# Learned estimates of DFT results for known or invented materials

* tetragonal Fe<sub>3</sub>Pt<sub>4</sub>Zn (112) [I4/mmm]: ML-r²SCAN E<sub>vac</sub> − E<sub>F</sub> 4.55 eV
* (101)-oriented NdCo2Ga2 surface [#70]: ML-r²SCAN E<sub>vac</sub> − E<sub>F</sub> 3.82 eV
* orthorhombic ThSiH (130) [Cmcm]: ML-r²SCAN E<sub>vac</sub> − E<sub>F</sub> 3.44 eV
* cubic Zr<sub>2</sub>OsCo (331) [Fm-3m]: ML-r2SCAN+rVV10 E<sub>vac</sub> − E<sub>F</sub> 3.81 eV